Predictions of a model fitted to DFT for possibly hypothetical materials (not simulated directly)

W<sub>6</sub>B<sub>2</sub>Se<sub>6</sub>S<sub>9</sub> (P31m), temperature: 300 K by ML-r²SCAN+rVV10 -> isotopically pure κ<sub>ph</sub> 63 W/(m·K)
amorphous Pb58Au42 oxide by ML-r²SCAN with HSE06's shift (remark: a learned potential made the glass; this method failed a lab check) -> estimated Tauc-plot optical bandgap 2.78 eV
CdS/Al<sub>0.0625</sub>Ga<sub>0.9375</sub>Sb heterojunction (substrate: In<sub>0.3125</sub>Ga<sub>0.6875</sub>P(110)) by ML-HSE06 + spin-orbit coupling (remark: this method failed a lab check) -> VBO (CdS relative to Al<sub>0.0625</sub>Ga<sub>0.9375</sub>Sb) -2.32 eV
Y<sub>2</sub>CoO<sub>4</sub>(130) surface (Cmce) by ML-r²SCAN -> surface formation energy 1.15 J/m2
PaPuO<sub>4</sub> (R-3m) by ML-r²SCAN+U -> effective mass (holes) 6.8 m_0
amorphous 50.9Nb<sub>2</sub>O<sub>5</sub>–24.6La<sub>2</sub>O<sub>3</sub>–24.6HfO<sub>2</sub> (mol%) by ML-r²SCAN+rVV10 (remark: a learned potential made the glass) -> dens. 5.67 g/cc
Ir<sub>2</sub>Bi(001) surface (P4/nmm) by ML-r²SCAN -> work function φ 3.75 eV
amorphous Ti31Ge28Zn24W17 oxide by ML-r²SCAN+rVV10 (remark: a learned potential made the glass) -> Young's modulus E 71 GPa